* CsBeF3 (Pnma): ML-r2SCAN meta-GGA electronic dielectric constant 1.98
* orthorhombic NaHoZn₃Ge₃Te₈ (Cmcm, orthorhombic): ML-HSE06 hybrid DFT electronic dielectric constant 12.8
* monoclinic AlSiGeNO₄ (Cm, monoclinic): ML-r2SCAN meta-GGA electronic dielectric constant 3.19
* rhombohedral H₁₀C₁₅BrClO (R3m, rhombohedral): ML-r2SCAN meta-GGA electronic dielectric constant 3.10
* orthorhombic RbAl₂In₂GaPdO₁₀ (Imma, orthorhombic): ML-r2SCAN meta-GGA electronic dielectric constant 4.09
* tetragonal Ba₃SnSSe₄ (P4/n, tetragonal): ML-r2SCAN meta-GGA clamped-ion permittivity ε∞ computed with the r2SCAN functional 5.49
* Bi2MgSe4 (R-3m): ML-HSE06 hybrid DFT electronic dielectric constant 11.1
* monoclinic GaSeTe (P2₁/c, monoclinic): ML-HSE06 hybrid DFT electronic dielectric constant 8.8
* triclinic Sr₆As₂O₁₁ (P1, triclinic): ML-r2SCAN meta-GGA electronic dielectric constant 3.28
* triclinic sodium aluminum molybdate (P1̄, triclinic): ML-HSE06 hybrid DFT electronic dielectric constant 3.06
* triclinic cesium potassium magnesium bromide Cs₃KMg₄Br₁₂ (P1̄, triclinic): ML-r2SCAN meta-GGA electronic dielectric constant 2.92
* triclinic Mg₃Sc₄Mn₄TeO₁₈ (P1̄, triclinic): ML-HSE06 hybrid DFT electronic dielectric constant 4.16